Q: What does ML-DFT (r2SCAN) give for LuPd2P2O8 (No. 70)?
A: The phonon free energy Fph(1000 K) is -185 meV/atom.

Q: What does ML-DFT (r2SCAN) give for the (001) surface of Ca2Nb3F9 (C2/m)?
A: The estimated forbidden gap width at the crystal surface is 1.39 eV.

Q: What does ML-DFT (r2SCAN) give for LaYRh (Pm)?
A: The ΔHf (incl. SOC) is -0.63 eV/atom.

Task: estimate the ML-DFT (r2SCAN) result for Na2AlB3C5 (I41/acd) (at 300 K).
Answer: median τ of heat-carrying phonons 3.53 ps